# A fitted model's guesses for real and hypothetical materials

Compound & Space group & Case & Functional & Work function [eV] \\
\hline
cubic ZrTi3Ge4 & #221 & (100) facet & ML-r2SCAN & 4.38 \\
tetragonal Pt4Sn & #129 & (100) facet & ML-r2SCAN & 4.99 \\
cubic Ag3TiTe4 & #215 & (100) facet & ML-r2SCAN & 4.92 \\
tetragonal MgAuZn2 & #139 & (301) facet & ML-r2SCAN & 4.15 \\
cubic MgLa3H8 & #221 & (111) facet & ML-r2SCAN & 2.51 \\
Co4Rh & I4/m & (120) surface & ML-r2SCAN & 4.47 \\
Mo2Sn & I4/mmm & (110) surface & ML-RPBE & 4.30 \\
cubic Ra2Na & #225 & (111) facet & ML-r2SCAN & 2.30 \\